CeCl5K2(010) surface [Pnma]; ML-r2SCAN+rVV10; specific surface energy: 0.33 J/m2